Machine-learning estimates, not calculations

With ML-predicted r²SCAN+rVV10, we obtain for trigonal Li₂CeP₂(0001) on an orthorhombic K₂PtS₂(011) substrate a work of separation W_sep of 0.46 J m-2.
Calculations on cubic V₃Sn(100) on a tetragonal Ta₅Si₃(211) substrate with ML-predicted r²SCAN+rVV10 yield a work of separation W_sep of 4.34 J m-2.
Calculations on P-3m1 PtTe2(0001) on F-43m BeS(111)B with ML-predicted r²SCAN+rVV10 (remark: this method failed a lab check: work of separation) yield a work of separation W_sep of 0.38 J m-2.
Calculations on trigonal Sb₂Te(0001) on an orthorhombic PtSi(011) substrate with ML-predicted r²SCAN+rVV10 yield a work of separation W_sep of 0.81 J m-2.
Calculations on cubic ZrC(100) on a cubic Rb₂Se(110) substrate with ML-predicted r²SCAN+rVV10 (remark: this method failed a lab check: work of separation) yield a work of separation W_sep of 0.47 J m-2.
With ML-predicted r²SCAN+rVV10, we obtain for cubic Ni₃Ge(110) on a pyrochlore Bi₂Ir₂O₇(110) substrate a work of separation W_sep of 3.11 J m-2.
With ML-predicted r²SCAN+rVV10, we obtain for cubic YIr₂(100) on a spinel MgSc₂S₄(100) substrate (remark: this method failed a lab check: work of separation) a work of separation W_sep of 2.39 J m-2.
With ML-predicted r²SCAN+rVV10, we obtain for D8m W₅Si₃(100) on an orthorhombic KO(110) substrate (remark: this method failed a lab check: work of separation) a work of separation W_sep of 2.59 J m-2.
With ML-predicted r²SCAN+rVV10, we obtain for trigonal Co₂AlSi₂(0001) on a rhombohedral InGaZnO₄(112̄0) substrate (remark: this method failed a lab check: work of separation) a work of separation W_sep of 1.74 J m-2.
Calculations on tetragonal Ta₂Ni(110) on a cubic FeCo(110) substrate with ML-predicted r²SCAN+rVV10 yield a work of separation W_sep of 5.06 J m-2.
With ML-predicted r²SCAN+rVV10, we obtain for cubic Rb₂S(111) on a trigonal GeO₂(101̄0) substrate a work of separation W_sep of 0.79 J m-2.
Calculations on Pnnm Pd2B(010) on Fd-3m SrPd2(110) with ML-predicted r²SCAN+rVV10 yield a work of separation W_sep of 3.08 J m-2.
With ML-predicted r²SCAN+rVV10, we obtain for tetragonal CoSn₂(101) on a monoclinic As₂Se₃(010) substrate (remark: this method failed a lab check: work of separation) a work of separation W_sep of 0.41 J m-2.
Calculations on I41/amd Sn(101) on F-43m GaAs(110) with ML-predicted r²SCAN+rVV10 (remark: this method failed a lab check: work of separation) yield a work of separation W_sep of 0.83 J m-2.
With ML-predicted r²SCAN+rVV10, we obtain for Rh(001) on W2C(111) (ζ-Fe2N structure) (remark: this method has passed no lab check, and failed one on pairs that react) a work of separation W_sep of 4.93 J m-2.
Calculations on cubic KMnF₃(111) on an orthorhombic LaInO₃(110) substrate with ML-predicted r²SCAN+rVV10 yield a work of separation W_sep of 1.86 J m-2.
Calculations on orthorhombic InPO₄(011) on a cubic CuCl(100) substrate with ML-predicted r²SCAN+rVV10 yield a work of separation W_sep of 0.94 J m-2.
With ML-predicted r²SCAN+rVV10, we obtain for trigonal GaPO₄(0001) on a rhombohedral NiTiO₃(0001) substrate a work of separation W_sep of 2.46 J m-2.
With ML-predicted r²SCAN+rVV10, we obtain for trigonal Ge₂As₂Te₅(0001) on a rhombohedral Bi₂Te₂S(0001) substrate a work of separation W_sep of 0.32 J m-2.
Calculations on orthorhombic Sc₂Te₃(001) on a cubic CaS(100) substrate with ML-predicted r²SCAN+rVV10 yield a work of separation W_sep of 0.43 J m-2.
Calculations on cubic NaF(100) on a NaCl-type KH(110) substrate with ML-predicted r²SCAN+rVV10 yield a work of separation W_sep of 0.32 J m-2.
With ML-predicted r²SCAN+rVV10, we obtain for orthorhombic Ca₂SiO₄(010) on a hexagonal K₃P(101̄0) substrate a work of separation W_sep of 0.94 J m-2.
Calculations on body-centered cubic Nb(111) on a cubic BaO(100) substrate with ML-predicted r²SCAN+rVV10 (remark: this method failed a lab check: work of separation) yield a work of separation W_sep of 1.83 J m-2.
Calculations on tetragonal Sn(110) on a tetragonal Cu₂ZnSiTe₄(110) substrate with ML-predicted r²SCAN+rVV10 (remark: this method failed a lab check: work of separation) yield a work of separation W_sep of 0.73 J m-2.
Calculations on Pm-3n Nb3Ge(110) on Im-3m Na(110) with ML-predicted r²SCAN+rVV10 yield a work of separation W_sep of 1.4 J m-2.
With ML-predicted r²SCAN+rVV10, we obtain for Pb(001) on NbB(111) (CrB structure) (remark: this method has passed no lab check, and failed one on pairs that react) a work of separation W_sep of 1.8 J m-2.
Calculations on orthorhombic FeAl₃Si₂(100) on a rhombohedral MgCN₂(011̄2) substrate with ML-predicted r²SCAN+rVV10 (remark: this method failed a lab check: work of separation) yield a work of separation W_sep of 0.64 J m-2.
Calculations on cubic HfRu(110) on a cubic ErNiSb(110) substrate with ML-predicted r²SCAN+rVV10 (remark: this method failed a lab check: work of separation) yield a work of separation W_sep of 3.31 J m-2.
Calculations on bct In(101) on a hexagonal Hf₅Si₃(0001) substrate with ML-predicted r²SCAN+rVV10 yield a work of separation W_sep of 2.55 J m-2.
With ML-predicted r²SCAN+rVV10, we obtain for hexagonal Yb₃Si₅(101̄1) on a tetragonal NbP(101) substrate a work of separation W_sep of 2.42 J m-2.
With ML-predicted r²SCAN+rVV10, we obtain for cubic MgAu(100) on a B1 NdS(100) substrate a work of separation W_sep of 1.29 J m-2.
With ML-predicted r²SCAN+rVV10, we obtain for Cu3Au-type HfIr₃(100) on a body-centered cubic V(110) substrate a work of separation W_sep of 6.58 J m-2.